Estimated by a model fitted to DFT

DyH2 (110) (Fm-3m) grown on CoGa (110) (Pm-3m) / surrogate r2SCAN+rVV10 / work of separation: 2.01 J/m²
Pm-3m BaNbO3(100) on Fm-3m LaH2(111) / surrogate r2SCAN+rVV10 / work of separation: 1.46 J/m²
Be (10-10) (P63/mmc) grown on NiSi (111) (Pnma) / surrogate r2SCAN+rVV10 / work of separation: 3.34 J/m²
Ag3Sn (100) (Pmmn) grown on Zr5Te4 (100) (I4/m) / surrogate r2SCAN+rVV10 / work of separation: 1.09 J/m²
MnSb (10-10) (P63/mmc) grown on CuTe (001) (Pmmn) / surrogate r2SCAN+rVV10 / work of separation: 0.35 J/m²
CoSi2 (110) (Fm-3m) grown on Gd2Ti2O7 (110) (Fd-3m) / surrogate r2SCAN+rVV10 (remark: this method failed a lab check: work of separation) / work of separation: 1.08 J/m²
CuTe (001) (Pmmn) grown on PdSi (111) (Pnma) / surrogate r2SCAN+rVV10 / work of separation: 0.86 J/m²
Cu2O (110) (Pn-3m) grown on ZrSe3 (001) (P21/m) / surrogate r2SCAN+rVV10 / work of separation: 0.8 J/m²
V (110) (Im-3m) grown on AgLaOS (001) (P4/nmm) / surrogate r2SCAN+rVV10 (remark: this method failed a lab check: work of separation) / work of separation: 2.6 J/m²
Mo (110) (Im-3m) grown on TiS2 (0001) (P-3m1) / surrogate r2SCAN+rVV10 (remark: this method failed a lab check: work of separation) / work of separation: 2.38 J/m²
MoSi-terminated A15-type Mo3Si (001)/NiAl (110) interface / surrogate r2SCAN+rVV10 (remark: this method has passed no lab check, and failed one on pairs that react) / work of separation: 3.52 J/m²
BaZnO2 (01-12) (P3121) grown on InN (11-20) (P63mc) / surrogate r2SCAN+rVV10 / work of separation: 1.47 J/m²
I4/mmm Gd2BiO2(103) on Pnnm PtGe2(010) / surrogate r2SCAN+rVV10 / work of separation: 1.15 J/m²
Ba3MgNb2O9 (01-11) (P-3m1) grown on TlCl (110) (Pm-3m) / surrogate r2SCAN+rVV10 / work of separation: 0.68 J/m²
Im-3m Li(100) on I4/mcm W2B(001) / surrogate r2SCAN+rVV10 / work of separation: 2.34 J/m²
Ge (111) (Fd-3m) grown on BaAgP (0001) (P63/mmc) / surrogate r2SCAN+rVV10 / work of separation: 0.9 J/m²
Fm-3m ZrN(100) on P63/mmc Ta2GaC(0001) / surrogate r2SCAN+rVV10 / work of separation: 2.84 J/m²
Pm-3m ThRh3(111) on P4mm BaTiO3(110) / surrogate r2SCAN+rVV10 (remark: this method failed a lab check: work of separation) / work of separation: 1.51 J/m²
Ti2O (0001) (P-3m1) grown on In (101) (I4/mmm) / surrogate r2SCAN+rVV10 / work of separation: 2.71 J/m²
ZnF2 (100) (P42/mnm) grown on AgScO2 (0001) (R-3m) / surrogate r2SCAN+rVV10 / work of separation: 0.47 J/m²
CuAl2 (101) (I4/mcm) grown on Pt (100) (Fm-3m) / surrogate r2SCAN+rVV10 / work of separation: 4.9 J/m²
Ba2ZrS4 (110) (I4/mmm) grown on NaInSe2 (01-12) (R-3m) / surrogate r2SCAN+rVV10 / work of separation: 0.74 J/m²
PtSn2 (111) (Fm-3m) grown on Ti5Si4 (100) (P41212) / surrogate r2SCAN+rVV10 / work of separation: 2.1 J/m²
Fm-3m Ag(100) on I-42d CuInS2(103) / surrogate r2SCAN+rVV10 (remark: this method failed a lab check: work of separation) / work of separation: 1.32 J/m²
Pt (111) (Fm-3m) grown on HoAuSn (110) (F-43m) / surrogate r2SCAN+rVV10 (remark: this method failed a lab check: work of separation) / work of separation: 3.61 J/m²
Fm-3m Au(111) on P-4m2 Si3Ge(112) [diamond structure (110)] / surrogate r2SCAN+rVV10 (remark: this method failed a lab check: work of separation) / work of separation: 2.34 J/m²
HfW2 (111) (Fd-3m) grown on MgO2H2 (0001) (P-3m1) / surrogate r2SCAN+rVV10 (remark: this method failed a lab check: work of separation) / work of separation: 1.45 J/m²
Nb3Au (100) (Pm-3n) grown on TiS3 (001) (P21/m) / surrogate r2SCAN+rVV10 (remark: this method failed a lab check: work of separation) / work of separation: 2.55 J/m²
LaRh (010) (Cmcm) grown on YGe3 (001) (Cmcm) / surrogate r2SCAN+rVV10 / work of separation: 1.93 J/m²
CaAg (010) (Cmcm) grown on HfIr3 (111) (Pm-3m) / surrogate r2SCAN+rVV10 / work of separation: 2.56 J/m²
B-terminated aluminium diboride-type HfB2 (0001)/Nb (110) interface / surrogate r2SCAN+rVV10 (remark: this method has passed no lab check, and failed one on pairs that react) / work of separation: 6.88 J/m²
TaC (100) (Fm-3m) grown on RuO2 (100) (P42/mnm) / surrogate r2SCAN+rVV10 / work of separation: 2.06 J/m²